All values below are estimates from a machine-learned model of what the named method would give, not calculations or measurements. Some random noise has been added.

When one nitrogen atom in an interstitial position at the interface that Si(001) forms with NbGe<sub>2</sub> (CrSi2 type) (remark: an idealized interface) is treated with ML-estimated r2SCAN, the interfacial segregation energy is -1.8 eV.
Note on an extra tungsten atom between lattice sites at the interface of BaGe<sub>6</sub> on Si(110) (remark: an idealized interface): segregation energy (final minus initial energy as the dopant leaves the semiconductor interior for the best interface site) with ML-estimated r2SCAN is about -1.18 eV.
With ML-estimated HSE06, the incremental interstitial binding energy for the As3V cluster in Si after capturing one titanium atom in an interstitial position (remark: all defects neutral) is 2.4 eV.
The E_bind (> 0 is attractive) for neutral defects that ML-estimated HSE06 assigns to a Pt-on-Si substitution complexed with a Sb-on-Ge substitution (Pt_Si–Sb_Ge) in zinc-blende Si0.5Ge0.5 (long-range-ordered alloy) is 1.3 eV.
In this work, the sequential binding energy (energy with which the preformed neutral cluster holds one further neutral interstitial) for the Al3V complex in α-germanium after capturing the chromium interstitial at the ML-estimated HSE06 level is about 2.9 eV.
The ML-estimated r2SCAN prediction for the interface segregation energy (lowest-energy interface site minus semiconductor bulk site) of iron at an interstitial site at the interface that Si(001) forms with ZrAg (remark: an idealized interface) is -3.4 eV.
For the E<sub>b</sub> (neutral pair from neutral constituents, positive means attraction) for a Cd–O defect pair (Cd<sub>Ga</sub>–O<sub>i</sub>) in monoclinic Ga<sub>2</sub>O<sub>3</sub>, the ML-estimated HSE06 value is 0.57 eV.
As for the vacancy-aluminum pair (V_As–Al_i) in GaAs, the association energy for neutral defects (energy cost of separating the pair) with ML-estimated HSE06 comes out at 3.2 eV.
In this work, the interface segregation energy (referenced to the dopant inside the semiconductor, negative if the best interface site attracts it) for antimony occupying one Si site at the Si(111) face beneath a layer of Zn (remark: an idealized interface) at the ML-estimated r2SCAN level is -1.1 eV.
System: the F–Hf complex (F_Ge–Hfᵢ) in Ge; functional: ML-estimated HSE06; binding energy (positive if they attract) (between neutral defects): 2.48 eV.
Turning to the O self-interstitial complexed with C substituting for O in bromellite (BeO), the ML-estimated HSE06 E_bind (neutral pair from neutral constituents, > 0 is attractive) amounts to 4.49 eV.
Question: For W on Si's site next to interstitial Fe in zinc-blende SiGe (F-43m, an ordered alloy), what is the binding energy (positive if they attract) (between neutral defects) in ML-estimated HSE06? Answer: 2.4 eV.
Turning to an interstitial ruthenium atom where Li meets Si(111) (remark: an idealized interface), the ML-estimated r2SCAN interface segregation energy amounts to -0.8 eV.
